Estimated by a model fitted to DFT

| Compound | Space group | System | Method | Migration barrier [eV] |
|---|---|---|---|---|
| ZnSe | F-43m | Bi migration by the interstitial mechanism, zinc-blende, charge +1 | surrogate DFT-HSE06 | 0.87 |
| SiC | P63mc | Fe migration by the vacancy mechanism, 4H, on Si's site, paired with a vacancy of Si, charge +1 | surrogate DFT-r2SCAN | 4.89 |
| polar orthorhombic hafnia | Pca21 | interstitial Co (Co_i) diffusion, -1 charge state | ML-estimated DFT-r2SCAN | 1.23 |
| Cu2O | Pn-3m | I migration by the interstitial mechanism, cuprite, charge +1 | ML-estimated DFT-HSE06 | 0.51 |